Estimates, from a fitted model

# ML-estimated fundamental gap [eV]
Ag3RbIrO4 | 1.0
PbS4Br6 | 2.3
CuIn0.3Al0.7Se2 | 1.9
CaSbGaO4 [P6322] | 3.8
La2VNi0.7Mg0.3O6 | 0.76
Sb0.48Bi0.52SeI | 1.4
EuCoSe0.3Te0.7O | 0.9
LiBr0.84Cl0.16 | 7.4
SH3CCl3 | 4.5
Nb2Sn2Se7 | 0.79
NaCaY3Se3F6 | 3.5
P0.9As0.1AuSe4 | 1.6
K0.5Rb0.5F | 10.1
CsMnBiI3Br3 | 2.2
BaP2Be2 | 1.2
TlBi0.2Sb0.8Te2 [#166] | 0.21